Values estimated by a neural network for materials that may not exist (not first-principles results).

ML-HSE06+SOC predicts that the Al0.9375Ga0.0625As0.8125Sb0.1875/Zn0.4375Hg0.5625Se heterojunction on InP(001) (remark: this method failed a lab check) has a valence band offset Ev(Al0.9375Ga0.0625As0.8125Sb0.1875) − Ev(Hg0.5625Zn0.4375Se) of 0.29 eV. ML-HSE06+SOC gives the Ga0.3125Al0.6875As/GaSb0.4375As0.5625 heterojunction on InP(001) (remark: this method failed a lab check) a valence band offset Ev(Al0.6875Ga0.3125As) − Ev(GaAs0.5625Sb0.4375) of -0.60 eV. ML-HSE06+SOC gives the GaSb0.9375As0.0625/In0.5625Ga0.4375As0.625Sb0.375 heterojunction on GaSb(001) (remark: this method failed a lab check) a valence band offset Ev(GaAs0.0625Sb0.9375) − Ev(In0.5625Ga0.4375As0.625Sb0.375) of 0.24 eV. ML-HSE06+SOC predicts that the InP/Al0.125Ga0.875As0.875P0.125 heterojunction on InP(001) (remark: this method failed a lab check) has a valence band offset Ev(InP) − Ev(Al0.125Ga0.875As0.875P0.125) of -0.52 eV. ML-HSE06+SOC gives the InAs/In0.9375Al0.0625As0.6875P0.3125 heterojunction on InP(001) (remark: this method failed a lab check) a valence band offset Ev(InAs) − Ev(In0.9375Al0.0625As0.6875P0.3125) of 0.21 eV. ML-HSE06+SOC predicts that the Ge0.21875Si0.78125/Ge0.0625Si0.9375 heterojunction on Si0.5625Ge0.4375(110) (remark: this method failed a lab check) has a valence band offset Ev(Si0.78125Ge0.21875) − Ev(Si0.9375Ge0.0625) of 0.08 eV. ML-HSE06+SOC gives the Al/In0.0625Ga0.9375As0.1875P0.8125 heterojunction on Si(001) (remark: this method failed a lab check) a valence band offset Ev(Al) − Ev(In0.0625Ga0.9375As0.1875P0.8125) of -0.12 eV. ML-HSE06+SOC predicts that Hg0.5Cd0.5S/Cd0.125Mg0.875S0.9375Se0.0625 on Ge(110) (remark: this method failed a lab check) has a valence band offset Ev(Hg0.5Cd0.5S) − Ev(Cd0.125Mg0.875S0.9375Se0.0625) of 1.13 eV. ML-HSE06+SOC predicts that the Ga0.5625In0.4375As/GaSb0.5As0.5 heterojunction on InP(001) (remark: this method failed a lab check) has a valence band offset Ev(In0.4375Ga0.5625As) − Ev(GaAs0.5Sb0.5) of -0.35 eV. ML-HSE06+SOC gives In0.5Ga0.5Sb/In0.1875Al0.8125As0.1875Sb0.8125 on GaSb(001) (remark: this method failed a lab check) a valence band offset Ev(In0.5Ga0.5Sb) − Ev(In0.1875Al0.8125As0.1875Sb0.8125) of 0.59 eV. ML-HSE06+SOC gives Si/Al0.3125Ga0.6875As on Si(001) (remark: this method failed a lab check) a valence band offset Ev(Si) − Ev(Al0.3125Ga0.6875As) of -0.34 eV. ML-HSE06+SOC gives the Al0.9375Ga0.0625As0.8125P0.1875/GaP0.0625As0.9375 heterojunction on GaAs(001) (remark: this method failed a lab check) a valence band offset Ev(Al0.9375Ga0.0625As0.8125P0.1875) − Ev(GaAs0.9375P0.0625) of -0.60 eV. ML-HSE06+SOC predicts that In0.1875Ga0.8125N/GaN on AlN(0001) (remark: this method failed a lab check) has a valence band offset Ev(In0.1875Ga0.8125N) − Ev(GaN) of 0.29 eV. ML-HSE06+SOC predicts that the In0.5625Ga0.4375As0.125P0.875/Ge0.5Si0.5 heterojunction on InP(001) (remark: this method failed a lab check) has a valence band offset Ev(In0.5625Ga0.4375As0.125P0.875) − Ev(Si0.5Ge0.5) of -0.54 eV. ML-HSE06+SOC predicts that In0.4375Ga0.5625As0.8125P0.1875/GaAs on InP(001) (remark: this method failed a lab check) has a valence band offset Ev(In0.4375Ga0.5625As0.8125P0.1875) − Ev(GaAs) of -0.19 eV. ML-HSE06+SOC predicts that the Ga0.875Al0.125As/Sn0.0625Ge0.9375 heterojunction on ZnS0.4Te0.6(110) (remark: this method failed a lab check) has a valence band offset Ev(Al0.125Ga0.875As) − Ev(Ge0.9375Sn0.0625) of -0.68 eV. ML-HSE06+SOC gives In0.25Ga0.75As0.3125P0.6875/In0.25Al0.75P on Zn0.3125Cd0.6875Se(110) (remark: this method failed a lab check) a valence band offset Ev(In0.25Ga0.75As0.3125P0.6875) − Ev(In0.25Al0.75P) of 0.48 eV. ML-HSE06+SOC predicts that the AlSb0.4375As0.5625/GaSb heterojunction on InP(001) (remark: this method failed a lab check) has a valence band offset Ev(AlAs0.5625Sb0.4375) − Ev(GaSb) of -0.98 eV. ML-HSE06+SOC predicts that Al0.5Ga0.5As0.5Sb0.5/In0.5625Ga0.4375As on GaSb(110) (remark: this method failed a lab check) has a valence band offset Ev(Al0.5Ga0.5As0.5Sb0.5) − Ev(In0.5625Ga0.4375As) of 0.11 eV. ML-HSE06+SOC predicts that the InP0.6875As0.3125/In0.625Ga0.375As0.5P0.5 heterojunction on InP(110) (remark: this method failed a lab check) has a valence band offset Ev(InAs0.3125P0.6875) − Ev(In0.625Ga0.375As0.5P0.5) of -0.05 eV. ML-HSE06+SOC gives the GaP0.0625As0.9375/AlP heterojunction on In0.6875Al0.3125P(001) (remark: this method failed a lab check) a valence band offset Ev(GaAs0.9375P0.0625) − Ev(AlP) of 0.85 eV. ML-HSE06+SOC predicts that Ge/Si0.46875Ge0.53125 on Si0.15625Ge0.84375(001) (remark: this method failed a lab check) has a valence band offset Ev(Ge) − Ev(Si0.46875Ge0.53125) of 0.35 eV. ML-HSE06+SOC predicts that Al0.5Ga0.5As0.625P0.375/In0.5625Ga0.4375P on In0.25Al0.75P(110) (remark: this method failed a lab check) has a valence band offset Ev(Al0.5Ga0.5As0.625P0.375) − Ev(In0.5625Ga0.4375P) of -0.09 eV. ML-HSE06+SOC predicts that the In0.3125Al0.3125Ga0.375As0.75Sb0.25/Al0.8125Ga0.1875As0.375Sb0.625 heterojunction on GaSb(001) (remark: this method failed a lab check) has a valence band offset Ev(In0.3125Al0.3125Ga0.375As0.75Sb0.25) − Ev(Al0.8125Ga0.1875As0.375Sb0.625) of 0.07 eV. ML-HSE06+SOC gives Si0.90625Ge0.03125Sn0.0625/Si0.46875Ge0.53125 on Si0.75Ge0.25(110) (remark: this method failed a lab check) a valence band offset Ev(Si0.90625Ge0.03125Sn0.0625) − Ev(Si0.46875Ge0.53125) of -0.26 eV. ML-HSE06+SOC predicts that ZnSe0.25Te0.75/ZnS0.1875Se0.8125 on In0.125Al0.875Sb(001) (remark: this method failed a lab check) has a valence band offset Ev(ZnSe0.25Te0.75) − Ev(ZnS0.1875Se0.8125) of 0.40 eV. ML-HSE06+SOC predicts that the Ga0.4375In0.5625As/InP heterojunction on GaSb(110) (remark: this method failed a lab check) has a valence band offset Ev(In0.5625Ga0.4375As) − Ev(InP) of 0.38 eV. ML-HSE06+SOC gives Al0.875Ga0.125As/In0.5625Al0.4375P on GaAs(001) (remark: this method failed a lab check) a valence band offset Ev(Al0.875Ga0.125As) − Ev(In0.5625Al0.4375P) of 0.23 eV. ML-HSE06+SOC gives In0.625Al0.375As/Al0.4375Ga0.5625As on In0.25Al0.75As(001) (remark: this method failed a lab check) a valence band offset Ev(In0.625Al0.375As) − Ev(Al0.4375Ga0.5625As) of 0.08 eV. ML-HSE06+SOC predicts that Hg0.6875Zn0.3125S0.0625Te0.9375/Cd0.125Mg0.875Te on MgTe(110) (remark: this method failed a lab check) has a valence band offset Ev(Hg0.6875Zn0.3125S0.0625Te0.9375) − Ev(Cd0.125Mg0.875Te) of 0.95 eV. ML-HSE06+SOC predicts that In0.875Al0.125P/AlAs0.6875Sb0.3125 on Cd0.4375Mg0.5625S0.9375Se0.0625(110) (remark: this method failed a lab check) has a valence band offset Ev(In0.875Al0.125P) − Ev(AlAs0.6875Sb0.3125) of -0.46 eV. ML-HSE06+SOC gives the GaSb0.4375As0.5625/In0.25Al0.6875Ga0.0625As heterojunction on GaAs(001) (remark: this method failed a lab check) a valence band offset Ev(GaAs0.5625Sb0.4375) − Ev(In0.25Al0.6875Ga0.0625As) of 0.89 eV.